# Values estimated by a neural network for possibly hypothetical materials (not calculations)

crystal; theory; remark; φ_Bn [eV]
Ni2Si on 6H-SiC(0001); ML-r2SCAN with HSE06 band edges; this method failed a lab check; 1.3
Zr6FeAl2 contact on AlGaN2 (0001); ML-r2SCAN with HSE06 band edges; this method failed a lab check; 1.0